{"compound": "La2IrZn3Mg2", "space_group": "P3m1", "method": "ML-r²SCAN", "plasma frequency ωp [eV]": 3.38}
{"compound": "La4PCTe2", "space_group": "P2", "method": "ML-r2SCAN+rVV10", "plasma frequency ωp [eV]": 2.30}
{"compound": "Hf4AuC2Si", "space_group": "P-6m2", "method": "ML-r²SCAN", "plasma frequency ωp [eV]": 3.78}
{"compound": "Mo3Al2C", "space_group": "P4132", "method": "ML-r²SCAN", "plasma frequency ωp [eV]": 2.54}
{"compound": "YbRhIn", "space_group": "Pnma", "method": "ML-r²SCAN", "plasma frequency ωp [eV]": 3.15}
{"compound": "Zn6Ru5Ir", "space_group": "P2/m", "method": "ML-r²SCAN", "plasma frequency ωp [eV]": 4.39}
{"compound": "Cs2CeU2S6", "space_group": "C2/m", "method": "ML-r2SCAN+rVV10", "plasma frequency ωp [eV]": 0.49}
{"compound": "WThTeCO2", "space_group": "P3m1", "method": "ML-r2SCAN+rVV10", "plasma frequency ωp [eV]": 2.11}
{"compound": "Ca2FeAu4Ga3", "space_group": "P-4m2", "method": "ML-r²SCAN", "plasma frequency ωp [eV]": 3.59}
{"compound": "Rh5Re4", "space_group": "P63/mmc", "method": "ML-r²SCAN", "plasma frequency ωp [eV]": 4.54}
{"compound": "Ti6O7N3", "space_group": "Cm", "method": "ML-r²SCAN", "plasma frequency ωp [eV]": 1.64}
{"compound": "Ba3Sr2Ga4P2", "space_group": "P-3m1", "method": "ML-r2SCAN+rVV10", "plasma frequency ωp [eV]": 1.77}
{"compound": "Ta2Ti3In5N10", "space_group": "P4/nmm", "method": "ML-r²SCAN", "plasma frequency ωp [eV]": 3.80}
{"compound": "CuRh2Se2", "space_group": "Ibam", "method": "ML-r²SCAN", "plasma frequency ωp [eV]": 2.85}
{"compound": "Ir2Au3", "space_group": "P-4m2", "method": "ML-r²SCAN", "plasma frequency ωp [eV]": 4.70}
{"compound": "Rh5Ti2Te", "space_group": "Pbam", "method": "ML-r²SCAN", "plasma frequency ωp [eV]": 2.19}
{"compound": "Ga4Ag25Sn6Pd", "space_group": "P21", "method": "ML-r²SCAN", "plasma frequency ωp [eV]": 4.24}
{"compound": "Mg2Zn3Sn6", "space_group": "Cmcm", "method": "ML-r²SCAN", "plasma frequency ωp [eV]": 4.79}
{"compound": "IrZr4S8", "space_group": "R-3m", "method": "ML-r²SCAN", "plasma frequency ωp [eV]": 2.76}
{"compound": "Sc4Ru3Ge", "space_group": "R-3m", "method": "ML-r²SCAN", "plasma frequency ωp [eV]": 3.98}
{"compound": "Ti3V13Ir2Ru12Cl2", "space_group": "Pmm2", "method": "ML-r²SCAN", "plasma frequency ωp [eV]": 2.79}
{"compound": "TmBa2", "space_group": "I4/mmm", "method": "ML-r²SCAN", "plasma frequency ωp [eV]": 2.10}
{"compound": "Ba8Zn2In3", "space_group": "P2/m", "method": "ML-r²SCAN", "plasma frequency ωp [eV]": 1.53}
{"compound": "Heusler ScNi2In", "method": "ML-r²SCAN", "plasma frequency ωp [eV]": 5.33}